Estimated by a model fitted to DFT

The silver-lanthanum pair (AgHf–LaHf) in monoclinic HfO2 (P21/c) was studied in ML-predicted HSE06 (remark: shallow levels aren't counted), where its trap level E_t − E_v (-/2-) equals 1.28 eV.